Machine-learning estimates, not calculations

Formula; Symmetry; Case; Method; Remark; Result
α-Al2O3; R-3c; S on O's site next to interstitial O; surrogate HSE06; shallow levels aren't counted; ε(+1/+2) − Ev 2.2 eV
monoclinic ZrO2; P21/c; As on Zr's site next to Sb on Zr's site; ML-HSE06; -; Eb for As_Zr^-1 + Sb_Zr^+1 → (As_Zr-Sb_Zr)^0 (isolated defects minus complex) 0.42 eV
MgO (magnesia); -; Ga_Mg–C_O complex; ML-HSE06; shallow levels aren't counted; ε(+3/+5) − Ev 1.19 eV
zinc-blende GaAs; F-43m; interstitial N next to interstitial vanadium (V, which isn't a vacancy); estimated HSE06; shallow levels aren't counted; ε(0/+1) − Ev 0.59 eV
zinc-blende SiGe; F-43m; Pt on Ge's site next to a vacancy of Ge, an ordered alloy; ML-estimated HSE06; -; Eb for Pt_Ge^-1 + Va_Ge^-1 → (Pt_Ge-Va_Ge)^-2 (isolated defects minus complex) 1.18 eV
α-quartz GeO2; P3121; Cl on O's site next to F on O's site; surrogate HSE06; -; Eb for Cl_O^+1 + F_O^+1 → (Cl_O-F_O)^+2 (isolated defects minus complex) -0.3 eV
rutile stannic oxide; -; Zr_Sn–In_Sn complex; ML-predicted HSE06; shallow levels aren't counted; Ec − ε(0/+1) 2.6 eV
Ge (germanium); -; pair made of an interstitial vanadium atom and substitutional Al; ML-HSE06; shallow levels aren't counted; Ec − ε(0/+1) 0.22 eV
cubic scandium(III) oxide; Ia-3, cubic; Na_i–C_O complex; estimated HSE06; -; Eb for C_O^-2 + Na_i^+1 → (C_O-Na_i)^-1 (isolated defects minus complex) 0.98 eV
GaN (gallium(III) nitride); -; Sr_Ga–Fe_Ga complex; ML-estimated HSE06; -; Eb for n-type limit, EF = Ec (isolated defects minus complex) -0.32 eV
MoS2 (molybdenum(IV) sulfide); P6_3/mmc, hexagonal; Si interstitial migration, bulk 2H, q = -2; ML-predicted r²SCAN; -; migration barrier 1.13 eV
monoclinic hafnium dioxide; -; Cr_i–Ca_Hf complex; ML-HSE06; shallow levels aren't counted; ε(-1/0) − Ev 3.34 eV
ZnS (zinc(II) sulfide); F-43m, cubic; vacancy-assisted diffusion of substitutional F on S sites, zinc-blende, q = +3; ML-HSE06; -; migration barrier 1.6 eV
antiferrodistortive strontium titanium oxide; -; Si_Ti–Sc_Sr complex; ML-predicted HSE06; -; Eb for Sc_Sr^+1 + Si_Ti^0 → (Sc_Sr-Si_Ti)^+1 (isolated defects minus complex) -0.07 eV
InP (indium(III) phosphide); -; Va_In–N_P complex; estimated HSE06; shallow levels aren't counted; ε(-1/0) − Ev 0.39 eV
4H-carborundum; -; H_i–N_Si complex; estimated HSE06; shallow levels aren't counted; ε(-1/0) − Ev 2.93 eV
La2O3 (lanthanum(III) oxide); P-3m1, trigonal; vacancy-assisted diffusion of substitutional Cd on La sites, hexagonal, q = -4; estimated HSE06; -; migration barrier 1.36 eV
bromellite (beryllia); -; O_i–K_Be complex; ML-HSE06; shallow levels aren't counted; ε(-3/-1) − Ev 6.09 eV
alpha-quartz silicon dioxide; P3_221, trigonal; B_Si–As_Si complex; surrogate HSE06; shallow levels aren't counted; ε(0/+1) − Ev 0.73 eV
beta-Ga2O3; C2/m; In on Ga's site next to Sb on Ga's site; surrogate HSE06; shallow levels aren't counted; ε(0/+2) − Ev 3.37 eV
bixbyite indium sesquioxide; -; Fe_In–As_O complex; ML-estimated HSE06; shallow levels aren't counted; ε(0/+2) − Ev 2.08 eV
Rh (metallic rhodium); -; vacancy-assisted diffusion of substitutional Ge on Rh sites; ML-estimated r²SCAN; -; migration barrier 1.51 eV
HfZrO4; Pc; Al on Hf's site next to interstitial N, an ordered alloy; ML-HSE06; shallow levels aren't counted; ε(+2/+4) − Ev 1.2 eV
Si2N2O (disilicon dinitride oxide); Cmc2_1, orthorhombic; Mn_i–Va_O complex; ML-HSE06; shallow levels aren't counted; ε(+1/+2) − Ev 1.86 eV